Neural-network predictions for known or invented materials

When B4AgSnN2 in #187 is calculated with ML-r2SCAN meta-GGA, the single-crystal elastic constant C33 is 153 GPa.
We ran ML-r2SCAN+U on ordered La3Ta0.5Nb0.5Pd2O9 in #129 and found that its single-crystal elastic constant C11 is 244 GPa.
We ran ML-r2SCAN meta-GGA on TiBeGa in P63/mmc and found that its highest plasma frequency ω_p in any direction is 4.6 eV.
We ran ML-r2SCAN+rVV10 on Pd3PtAs8 in #225 and found that its N(E_F) including spin-orbit coupling is 0.18 per eV per atom.
We ran ML-r2SCAN+rVV10 and r2SCAN on ZnCl2 (zinc dichloride) in #156 and found that its maximum thickness-shear electromechanical coupling coefficient k² is 1 %.
When RbTl2F7 in #65 is calculated with ML-r2SCAN meta-GGA, the atomic volume is 17 A^3/atom.
We ran ML-r2SCAN meta-GGA on La2Ni3Si3 in #59 and found that its estimated band gap in the presence of spin-orbit coupling is 0.0 eV.
We ran ML-r2SCAN meta-GGA on Y2RhGe3Si4 in #115 and found that its estimated band gap in the presence of spin-orbit coupling is 0.0 eV.
We ran ML-r2SCAN meta-GGA on Ba6Nd2Ge3W3O24(10-1) surface in #4 (remark: 4f levels left out) and found that its estimated band gap at the surface is 3.1 eV.
When a neutral Sb-site vacancy in AlSbO4 (aluminium antimonate) in #60 (Sb-rich growth conditions) is calculated with ML-r2SCAN meta-GGA, the net magnetic moment change Δμ is 1.0 Bohr magnetons.
When Mg2WO5 in #15 (T = 300 K) is calculated with ML-r2SCAN meta-GGA, the frequency at 90% cumulative lattice thermal conductivity is 254 cm^-1.
We ran ML-r2SCAN meta-GGA on Ti4TeMg3 in P4/mmm and found that its interband imaginary permittivity ε″ at 0.75 eV is 36.
We ran ML-r2SCAN meta-GGA on Ca2AgSF3(001) surface in #129 and found that its isotropic part of the surface stress tensor (positive for tension) is -0.3 N/m.
We ran ML-r2SCAN+U+rVV10 on Li4AgUCl8 in Cmmm and found that its splitting between the lowest CB and the next like-spin CB is 0.1 eV.
We ran ML-r2SCAN meta-GGA on SrPdSb(10-12) surface in #194 and found that its isotropic part of the surface stress tensor (positive for tension) is 0.4 N/m.
We ran ML-r2SCAN meta-GGA on ZnPtIn2 in #63 and found that its single-crystal elastic constant C44 is 28 GPa.
When Ca2Ta2O7(110) on top of trigonal SiO2(10-10) is calculated with ML-r2SCAN+rVV10, the potential step due to the interface dipole is -2.3 eV.
We ran ML-r2SCAN+rVV10 on Np4H7Cl3Te in #14 and found that its atomic volume is 16 A^3/atom.
When Rh on SiGe(110) is calculated with ML-r2SCAN with HSE06 band edges (remark: this method failed a lab check), the Schottky barrier to the valence band is 0.2 eV.
We ran ML-r2SCAN meta-GGA on NaBa4(BO3)3 in #166 and found that its total infrared absorption intensity is 11589 km/mol.
We ran ML-r2SCAN meta-GGA on Sr3Zn9Al2 in Immm and found that its absorption cross section per unit volume of a small sphere in water from 700 to 1350 nm is 4.0 μm²/μm³.
When Sr4Ta3AtO10 in R-3 is calculated with ML-r2SCAN meta-GGA, the atomic volume is 16 A^3/atom.
When Rh4AlSb in #166 is calculated with ML-r2SCAN meta-GGA, the ρλ along the worst axis is 12 ×10⁻¹⁶ Ω m².
When ScZr2Co3 in #123 is calculated with ML-r2SCAN meta-GGA, the total DOS at the Fermi energy is 0.42 per eV per atom.